ML-r2SCAN gives Ir and P on each other's sites in ScZn2PIr3 in Pm-3m (charge: 0) an energy required to interchange two atoms on nearby lattice sites of 2.1 eV.
ML-r2SCAN gives the (Ir_In + In_Ir) defect complex in Sc2Ir2In in P42/mnm, #136 (charge: 0) an energy required to interchange two atoms on nearby lattice sites of 1.9 eV.
ML-r2SCAN gives Pt and Pd on each other's sites in Pt7PdSi8 in P-1 (charge: 0) an energy required to interchange two atoms on nearby lattice sites of 0.0 eV.
ML-r2SCAN predicts that the (Pt_Hf + Hf_Pt) defect complex in HfPt8 in I4/mmm, #139 (charge: 0) has an energy required to interchange two atoms on nearby lattice sites of 1.8 eV.
ML-r2SCAN gives Be and Si on each other's sites in Zr2BeSi4 in Cmcm (charge: 0) an energy required to interchange two atoms on nearby lattice sites of 0.8 eV.
ML-r2SCAN predicts that the (Ca_Pt + Pt_Ca) defect complex in Ca9Sc2Mn7Pt3 in P-1, #2 (charge: 0) has an energy required to interchange two atoms on nearby lattice sites of 2.1 eV.
ML-r2SCAN gives the (Ca_Cr + Cr_Ca) defect complex in NaCaCr4S8 in P-3, #147 (charge: 0) an energy required to interchange two atoms on nearby lattice sites of 2.1 eV.
ML-r2SCAN gives one tantalum and one vanadium atom with their lattice sites swapped in TaVSi in Pnma, #62 (charge: 0) an energy required to interchange two atoms on nearby lattice sites of 0.9 eV.
ML-r2SCAN predicts that the (Ca_Zr + Zr_Ca) defect complex in CaZrS3 in Pnma, #62 (charge: 0) has an energy required to interchange two atoms on nearby lattice sites of 1.6 eV.
ML-r2SCAN gives the (Ti_Ta + Ta_Ti) defect complex in Ti3TaVO11 in P21/m, #11 (charge: 0) an energy required to interchange two atoms on nearby lattice sites of 0.1 eV.
ML-r2SCAN gives Ag and In on each other's sites in AgInSe2 in I-42d (charge: 0) an energy required to interchange two atoms on nearby lattice sites of 1.0 eV.
ML-r2SCAN+rVV10 predicts that the (Sb_Te + Te_Sb) defect complex in Sb3Te2 in I4/mmm, #139 (charge: 0) has an energy required to interchange two atoms on nearby lattice sites of 0.2 eV.
ML-r2SCAN+rVV10 gives Se and Nb on each other's sites in Tl3NbSe4 in I-43m (charge: 0) an energy required to interchange two atoms on nearby lattice sites of 4.5 eV.
ML-r2SCAN predicts that P and S on each other's sites in DyPS4 in I-4 (charge: 0) has an energy required to interchange two atoms on nearby lattice sites of 4.5 eV.
ML-r2SCAN gives the (As_Fe + Fe_As) defect complex in LaFe2AsN in Cmcm, #63 (charge: 0) an energy required to interchange two atoms on nearby lattice sites of 3.6 eV.
ML-r2SCAN gives the (P_Ir + Ir_P) defect complex in IrP2 in P21/c, #14 (charge: 0) an energy required to interchange two atoms on nearby lattice sites of 5.0 eV.
ML-r2SCAN gives the (Rh_Sb + Sb_Rh) defect complex in MnP-type RhSb (charge: 0) an energy required to interchange two atoms on nearby lattice sites of 4.2 eV.
ML-r2SCAN gives the (Pd_C + C_Pd) defect complex in PdC3 in Im-3, #204 (charge: 0) an energy required to interchange two atoms on nearby lattice sites of 3.3 eV.
ML-r2SCAN gives the (Co_Sn + Sn_Co) defect complex in beta-CoSn3 (charge: 0) an energy required to interchange two atoms on nearby lattice sites of 2.4 eV.
ML-r2SCAN gives the (Cu_Pd + Pd_Cu) defect complex in PdCu3Au4 in P4/mmm, #123 (charge: 0) an energy required to interchange two atoms on nearby lattice sites of 0.0 eV.
ML-r2SCAN gives Pt and C on each other's sites in Th6Te2Pt7C6 in P42/mmc (charge: 0) an energy required to interchange two atoms on nearby lattice sites of 2.1 eV.
ML-r2SCAN predicts that the (Ge_Bi + Bi_Ge) defect complex in Bi2Ge2O7 in P41212, #92 (charge: 0) has an energy required to interchange two atoms on nearby lattice sites of 2.8 eV.
ML-r2SCAN predicts that Mg and Ag on each other's sites in MgAg2 in Cmcm (charge: 0) has an energy required to interchange two atoms on nearby lattice sites of 0.3 eV.
ML-r2SCAN gives the (Co_C + C_Co) defect complex in Co3Ru3C2 in C2/m, #12 (charge: 0) an energy required to interchange two atoms on nearby lattice sites of 1.8 eV.
ML-r2SCAN gives Ir and Na on each other's sites in Na3FeSc2Ir2O9 in P63/mmc (charge: 0) an energy required to interchange two atoms on nearby lattice sites of 2.7 eV.
ML-r2SCAN predicts that Hf and Zr on each other's sites in Zr5Hf7O24 in Pc (charge: 0) has an energy required to interchange two atoms on nearby lattice sites of -0.1 eV.
ML-r2SCAN gives the (Sc_La + La_Sc) defect complex in LaSc3O6 in P21/m, #11 (charge: 0) an energy required to interchange two atoms on nearby lattice sites of 1.8 eV.
ML-r2SCAN predicts that V and Zr on each other's sites in Zr3V3Ta in Fd-3m (charge: 0) has an energy required to interchange two atoms on nearby lattice sites of 0.8 eV.
ML-r2SCAN predicts that the (C_Ga + Ga_C) defect complex in V2GaC in C2/m, #12 (charge: 0) has an energy required to interchange two atoms on nearby lattice sites of 4.4 eV.
ML-r2SCAN predicts that the (Cr_B + B_Cr) defect complex in Cr5B2 in P4/mbm, #127 (charge: 0) has an energy required to interchange two atoms on nearby lattice sites of 2.7 eV.
ML-r2SCAN gives the (Pd_Ti + Ti_Pd) defect complex in Ti3PdC in Imma, #74 (charge: 0) an energy required to interchange two atoms on nearby lattice sites of 2.9 eV.
ML-r2SCAN+rVV10 predicts that the (Ag_Te + Te_Ag) defect complex in PrAgTe in P4/nmm, #129 (charge: 0) has an energy required to interchange two atoms on nearby lattice sites of 2.5 eV.